Please note that all values here are machine-learned estimates of the indicated method's results, not actual calculations or measurements. Some random noise has been added.

Applied to an interstitial silver atom adjacent to sulfur-site phosphorus (Agᵢ–P(S)) in tungstenite (tungsten disulphide) (P6₃/mmc, #194), ML-HSE gives the pair binding energy (neutral defects, positive if bound) as about 1.82 eV.
ML-HSE | the C–Ta complex (C$_{\mathrm{N}}$–Ta$_{\mathrm{i}}$) in c-BN | binding energy of the complex (neutral defects, positive if bound) | about 4.9 eV
We report the ML-HSE E$_b$ for neutral pair from neutral constituents (isolated defects minus complex) for H$_{Se}$–Br$_{Se}$ in zinc selenide as 0.9 eV.
The ML-HSE value of the neutral binding energy (referenced to the two isolated neutral defects, positive if pairing is favoured) for a single chlorine adatom directly beside an extra boron atom on the monolayer in monolayer WS2 is 3.5 eV.
As for a complex of a vacant W site and the niobium-on-W substitution at nearest-neighbour separation in monolayer WSe2, the pair binding strength (energy by which the neutral pair lies below its separate neutral constituents) with ML-HSE comes out at about 0.55 eV.
According to ML-HSE, the binding energy of the complex (neutral defects, positive if bound) for a complex of a Pt interstitial defect and N incorporated on the O sublattice (Pt$_\text{i}$–N$_\text{O}$) in tetragonal TiSrO$_3$ (I4/mcm) equals 3.22 eV.
For Cd on Zn's site next to interstitial Zn in InGaZnO4 (P2/m, an ordered alloy), we find the ML-HSE binding energy (positive if they attract) (between neutral defects) to be about 0.3 eV.
Entry for interstitial Ag next to interstitial O in InGaZnO4 (P2/m, an ordered alloy): ML-HSE Eb for neutral pair from neutral constituents (> 0 is attractive) = 1.4 eV.
In the case of a pair made of a W interstitial and a vanadium interstitial in bixbyite In2O3 (No. 206), the binding energy (positive if they attract) (between neutral defects) from ML-HSE is 0.9 eV.
Evaluating the pair binding energy for neutral defects (energy released on pairing) for Be on Hf's site next to interstitial Pd in monoclinic HfO2 (P21/c) with ML-HSE gives 5.8 eV.
